Values estimated by a neural network for possibly hypothetical materials (not first-principles results).

Vacancy-mediated Gd self-diffusion in orthorhombic Gd2MoO6 [P212121, no. 19] (ion charge: 2, path: the easiest) was studied in ML-HSE06 on a learned potential's paths, where its migration energy equals 1.9 eV. Vacancy-mediated Sb self-diffusion in monoclinic NaAc2SbO6 [P21/c, no. 14] (ion charge: 2, path: the easiest) was studied in ML-r2SCAN on a learned potential's paths, where its migration energy equals 2.7 eV.